InGaAs (In fraction 0.3125)–In0.125Al0.875As0.875P0.125 heterointerface grown on InP(001); ML-HSE06 with spin–orbit coupling (remark: this method failed a lab check); valence band offset E_v(In0.3125Ga0.6875As) − E_v(In0.125Al0.875As0.875P0.125): 0.4 eV
Si0.125Ge0.875/Ge on GaAs(001); ML-HSE06 with spin–orbit coupling (remark: this method failed a lab check); valence band offset E_v(Si0.125Ge0.875) − E_v(Ge): -0.1 eV
Si–GaAsSb (Sb fraction 0.5) heterointerface grown on GaAs(001); ML-HSE06 with spin–orbit coupling (remark: this method failed a lab check); valence band offset E_v(Si) − E_v(GaAs0.5Sb0.5): -0.7 eV
MgSSe (Se fraction 0.75)–In0.125Al0.625Ga0.25As0.3125Sb0.6875 heterointerface grown on InP(001); ML-HSE06 with spin–orbit coupling (remark: this method failed a lab check); valence band offset E_v(MgS0.25Se0.75) − E_v(In0.125Al0.625Ga0.25As0.3125Sb0.6875): -2.3 eV
Al0.125Ga0.875As0.6875Sb0.3125–In0.625Ga0.375As0.875P0.125 heterointerface grown on GaAs(110); ML-HSE06 with spin–orbit coupling (remark: this method failed a lab check); valence band offset E_v(Al0.125Ga0.875As0.6875Sb0.3125) − E_v(In0.625Ga0.375As0.875P0.125): 0.2 eV
InAsSb (Sb fraction 0.5)–InAsP (P fraction 0.625) heterointerface grown on InAs0.5625P0.4375(110); ML-HSE06 with spin–orbit coupling (remark: this method failed a lab check); valence band offset E_v(InAs0.5Sb0.5) − E_v(InAs0.375P0.625): 0.9 eV
In0.75Al0.25As/In0.125Al0.875As0.4375Sb0.5625 on InP(001); ML-HSE06 with spin–orbit coupling (remark: this method failed a lab check); valence band offset E_v(In0.75Al0.25As) − E_v(In0.125Al0.875As0.4375Sb0.5625): -0.2 eV
InAlAs (In fraction 0.5625)–GaPSb (Sb fraction 0.875) heterointerface grown on In0.9375Al0.0625As(110); ML-HSE06 with spin–orbit coupling (remark: this method failed a lab check); valence band offset E_v(In0.5625Al0.4375As) − E_v(GaP0.125Sb0.875): -0.7 eV
Al0.75Ga0.25Sb/CdSe0.8125Te0.1875 on InP(001); ML-HSE06 with spin–orbit coupling (remark: this method failed a lab check); valence band offset E_v(Al0.75Ga0.25Sb) − E_v(CdSe0.8125Te0.1875): 1.1 eV
InAsP (P fraction 0.625)–Cd0.8125Mg0.1875S0.8125Te0.1875 heterointerface grown on GaAs(001); ML-HSE06 with spin–orbit coupling (remark: this method failed a lab check); valence band offset E_v(InAs0.375P0.625) − E_v(Cd0.8125Mg0.1875S0.8125Te0.1875): 0.7 eV
In0.375Al0.625As0.4375Sb0.5625/AlAs0.5Sb0.5 on GaAs(001); ML-HSE06 with spin–orbit coupling (remark: this method failed a lab check); valence band offset E_v(In0.375Al0.625As0.4375Sb0.5625) − E_v(AlAs0.5Sb0.5): 0.4 eV
In0.125Ga0.875As0.4375Sb0.5625–In0.375Al0.5625Ga0.0625As heterointerface grown on GaSb(001); ML-HSE06 with spin–orbit coupling (remark: this method failed a lab check); valence band offset E_v(In0.125Ga0.875As0.4375Sb0.5625) − E_v(In0.375Al0.5625Ga0.0625As): 0.5 eV
GaAs–Al0.75Ga0.25As0.875P0.125 heterointerface grown on GaAs0.34P0.66(110); ML-HSE06 with spin–orbit coupling (remark: this method failed a lab check); valence band offset E_v(GaAs) − E_v(Al0.75Ga0.25As0.875P0.125): 0.5 eV
In0.6875Al0.0625Ga0.25P–AlGaAs (Al fraction 0.5625) heterointerface grown on GaAs(001); ML-HSE06 with spin–orbit coupling (remark: this method failed a lab check); valence band offset E_v(In0.6875Al0.0625Ga0.25P) − E_v(Al0.5625Ga0.4375As): -0.1 eV
AlGaAs (Al fraction 0.3125)–SiGe (Ge fraction 0.0625) heterointerface grown on GaAs(110); ML-HSE06 with spin–orbit coupling (remark: this method failed a lab check); valence band offset E_v(Al0.3125Ga0.6875As) − E_v(Si0.9375Ge0.0625): -0.1 eV
InGaSb (In fraction 0.1875)–Zn0.5Cd0.1875Mg0.3125Te heterointerface grown on In0.25Al0.75Sb(001); ML-HSE06 with spin–orbit coupling (remark: this method failed a lab check); valence band offset E_v(In0.1875Ga0.8125Sb) − E_v(Zn0.5Cd0.1875Mg0.3125Te): 1.0 eV